{"formula": "Pnma InSbS3(001) on P63/mmc MoS2(0001)", "xc": "ML-r2SCAN+rVV10 with HSE06 band edges", "valence offset (film less substrate) [eV]": -0.9}
{"formula": "Hf2CoAs3", "sg": "R-3m", "case": "(01-15) surface", "xc": "ML-DFT (r2SCAN)", "adsorption energy of F by r2SCAN [eV]": -2.3}
{"formula": "fcc In", "case": "dilute Zn impurity", "xc": "ML-DFT (r2SCAN)", "heat of solution from its element [eV]": 0.4}
{"formula": "Sc2AlWO6", "sg": "P-4m2", "case": "at a temperature of 300 K", "xc": "ML-r2SCAN+U", "isotopically pure lattice thermal conductivity [W/(m K)]": 11}
{"formula": "BaMn2Sb2", "sg": "P-3m1", "case": "Mn–Ba exchange defect, charge: 0", "xc": "ML-r2SCAN+rVV10", "energy to exchange two nearby atoms [eV]": 3.5}
{"formula": "NaFe(SO4)2", "sg": "C2/m", "xc": "ML-r2SCAN+U", "remark": "without LO-TO splitting", "top optical phonon [cm⁻¹]": 1284}
{"formula": "melt-quenched amorphous Si18Sb28S26Te28", "xc": "ML-r2SCAN+rVV10", "remark": "a learned potential made the glass", "Young's modulus [GPa]": 18}
{"formula": "AgMg(110)/rutile-structured SiO2(110)", "xc": "ML-r2SCAN+rVV10 with HSE06 band edges", "electron barrier [eV]": 2.9}
{"formula": "NaNbGe17Te5", "sg": "P212121", "case": "(011) facet", "xc": "ML-r2SCAN+rVV10", "surface energy [J/m²]": 0.7}
{"formula": "TiVN", "sg": "P3m1", "xc": "ML-DFT (r2SCAN)", "plasma frequency [eV]": 2.7}
{"formula": "HoTm3S6", "sg": "P21/m", "case": "at a temperature of 300 K", "xc": "ML-DFT (r2SCAN)", "isotopically pure lattice thermal conductivity [W/(m K)]": 3}
{"formula": "Ba0.5Pb0.5Hf0.25Sn0.75O3/Sr0.5Pb0.5Sn0.75Ti0.25O3 heterostructure grown on Ba0.5Pb0.5Hf0.25Sn0.75O3(001)", "xc": "an ML model of a dielectric-dependent hybrid + spin-orbit coupling", "remark": "this method failed a lab check", "hole barrier from the first layer into the second [eV]": -0.4}